# Machine-learning estimates for known or invented materials

EuAgGe3 (I4mm)
functional: ML-DFT-r2SCAN
total magnetic moment per atom: 0.002 μB per atom

Tb4Si3O12 (P21/c)
functional: ML-r2SCAN shifted to the HSE06 gap
remark: 4f levels left out
predicted offset of the absorption onset above the band gap: 0.378 eV

Y8PTe4Se3 (R-3m)
functional: ML-r2SCAN+rVV10
real part of the relative permittivity at 633 nm: -0.9

Li3UO4 (I4/mmm)
functional: ML-r2SCAN+U
phonon free energy F_ph(200 K): 47.5 meV/atom

73.4TiO2·26.6In2O3 glass
functional: ML-r2SCAN+rVV10
remark: a learned potential made the glass
average cation coordination number: 5.70

Ag3Y3SnSe8 (R-3m)
functional: ML-DFT-r2SCAN
real part of the relative permittivity at 633 nm: 9.7

SrIrSi3 (I4mm)
functional: ML-DFT-r2SCAN
L* (CIELAB colour): 78.7

Cs5Sm5Te4Se6 (R-3m)
functional: ML-r2SCAN and r2SCAN+rVV10
highest polar LO phonon frequency: 200 cm⁻¹

La3Zn2Ga (Cmmm)
functional: ML-DFT-r2SCAN
ħω of the lowest plasmon: 11.9 eV

SV2Ni9 (P4/mmm)
functional: ML-DFT-r2SCAN
interband imaginary permittivity ε″ at 1 eV: 53.2

AlPt4Zn5 (P4/mmm)
functional: ML-DFT-r2SCAN
interband imaginary permittivity ε″ at 1.25 eV: 26.1

Zr3Nb21FeTe24Se6 (Pmm2)
functional: ML-DFT-r2SCAN
cohesive energy E_c: 4.83 eV per atom